ML estimates for materials that may not exist:

SnGe(BO3)2 (R-3, #148) was studied in ML-r²SCAN shifted to the HSE06 gap, where its ordinary refractive index at 589 nm equals 2.04.